* a-Ge–As–S (38 at.% Ge, 23 at.% As and 39 at.% S): an ML model of a learned potential mass density (ρ) 3.78 g/cc
* amorphous Sr35Si35Y20Ti10 oxide: an ML model of a learned potential mass density (ρ) 3.90 g/cc
* a-Ga–Ge–As–Te–Se (19 at.% Ga, 26 at.% Ge, 15 at.% As, 14 at.% Te and 26 at.% Se): an ML model of a learned potential mass density (ρ) 4.89 g/cc
* amorphous aluminum strontium oxide (Sr/(Al+Sr) = 0.14): an ML model of a learned potential mass density (ρ) 3.17 g/cc
* amorphous Y39Ta23Si19Al19 oxide: an ML model of a learned potential mass density (ρ) 5.09 g/cc
* a-Ga–Al–As–Te (33 at.% Ga, 16 at.% Al, 13 at.% As and 38 at.% Te): an ML model of a learned potential mass density (ρ) 4.82 g/cc
* a-AlLaSiOx (Al:La:Si = 45:36:19): an ML model of a learned potential mass density (ρ) 4.23 g/cc
* a-MgSiScOx (Mg:Si:Sc = 40:39:21): an ML model of a learned potential mass density (ρ) 2.92 g/cc
* a-TiSiMgOx (Ti:Si:Mg = 50:43:7): an ML model of a learned potential mass density (ρ) 3.10 g/cc
* amorphous Si41Al33La26 oxynitride with 14% N: an ML model of a learned potential mass density (ρ) 3.83 g/cc
* a-Ta–Al–Sb–Te–S (20 at.% Ta, 11 at.% Al, 7 at.% Sb, 51 at.% Te and 11 at.% S): an ML model of a learned potential mass density (ρ) 5.36 g/cc
* a-Ga–Ge–Si–Sb–Te (12 at.% Ga, 13 at.% Ge, 5 at.% Si, 22 at.% Sb and 48 at.% Te): an ML model of a learned potential mass density (ρ) 5.44 g/cc
* amorphous Si66Sr21Sc13 oxide: an ML model of a learned potential mass density (ρ) 2.93 g/cc
* a-Si-Y-Al-O-N (cation ratio Si:Y:Al = 60:25:15, N/(N+O) = 0.31): an ML model of a learned potential mass density (ρ) 3.41 g/cc
* a-Ge-Ti-O-N (cation ratio Ge:Ti = 89:11, N/(N+O) = 0.26): an ML model of a learned potential mass density (ρ) 3.75 g/cc
* amorphous Si77Ti16Y7 oxynitride with 11% N: an ML model of a learned potential mass density (ρ) 2.64 g/cc
* amorphous Si59Sc33Ti8 oxide: an ML model of a learned potential mass density (ρ) 2.70 g/cc
* amorphous Si46Au30La24 oxide: an ML model of a learned potential mass density (ρ) 4.36 g/cc
* amorphous gallium tantalum oxide (Ta/(Ga+Ta) = 0.08): an ML model of a learned potential mass density (ρ) 4.64 g/cc
* amorphous Si59Al24Sc17 oxynitride with 34% N: an ML model of a learned potential mass density (ρ) 2.89 g/cc
* a-SiTaYOx (Si:Ta:Y = 51:35:14): an ML model of a learned potential mass density (ρ) 4.42 g/cc
* amorphous Ge41Mg35Y24 oxide: an ML model of a learned potential mass density (ρ) 4.03 g/cc
* a-Ge–Te–Se (28 at.% Ge, 34 at.% Te and 38 at.% Se): an ML model of a learned potential mass density (ρ) 4.62 g/cc
* amorphous As63Sc25La12 oxynitride with 27% N: an ML model of a learned potential mass density (ρ) 4.49 g/cc